Estimates for ideal, clean interfaces

| compound | theory | remark | work of separation [J/m²] |
|---|---|---|---|
| cubic YSb (100) deposited on tetragonal RbN3 (001) | ML-estimated r2SCAN+rVV10 | this method failed a lab check: work of separation | 0.7 |
| hexagonal Ti3AlC2 (0001) deposited on cubic Rb2S (110) | ML-estimated r2SCAN+rVV10 | this method failed a lab check: work of separation | 1.1 |
| cubic NdS (100) deposited on hexagonal YSF (10-10) | ML-estimated r2SCAN+rVV10 | this method failed a lab check: work of separation | 0.8 |
| cubic NbN (100) deposited on trigonal HfS2 (0001) | ML-estimated r2SCAN+rVV10 | this method failed a lab check: work of separation | 1.2 |
| trigonal ZrTe2 (0001) deposited on hexagonal Nb3S4 (10-10) | ML-estimated r2SCAN+rVV10 | - | 1.1 |
| cubic MgAg (111) deposited on hexagonal Re (0001) | ML-estimated r2SCAN+rVV10 | - | 2.9 |
| hexagonal CoSn (10-10) deposited on orthorhombic YGe3 (001) | ML-estimated r2SCAN+rVV10 | - | 2.4 |
| cubic NbRh3 (110) deposited on cubic HfC (100) | ML-estimated r2SCAN+rVV10 | - | 3.2 |
| cubic NbRh3 (111) deposited on hexagonal WB2 (0001) | ML-estimated r2SCAN+rVV10 | - | 5.5 |
| P-62m Pd2Si(10-10) on P63/mmc TiSe(10-10) | ML-estimated r2SCAN+rVV10 | - | 1.9 |
| tetragonal MoSi2 (101) deposited on hexagonal YGa2 (10-11) | ML-estimated r2SCAN+rVV10 | - | 2.4 |
| cubic SmRh (100) deposited on cubic Po (100) | ML-estimated r2SCAN+rVV10 | - | 2.3 |